Learned estimates of DFT results for real and hypothetical materials (not calculations)

When SrMgAs (space group I41md) is calculated with ML-DFT-r2SCAN, the ΔE<sub>f</sub> is -0.92 eV atom⁻¹.
We ran ML-DFT-r2SCAN on Co in dilute solid solution in β-wolfram and found that its solution energy relative to the elemental solute is 0.76 eV.
When amorphous HfSiO<sub>4</sub> with an AuY metal gate is calculated with ML-DFT-r2SCAN (remark: a learned potential made the glass; this method failed a lab check), the metal gate effective work function is 3.77 eV.
When Hf<sub>3</sub>B<sub>2</sub>Te (space group P-3m1) is calculated with ML-DFT-HSE06, the predicted energy band gap is 0.00 eV.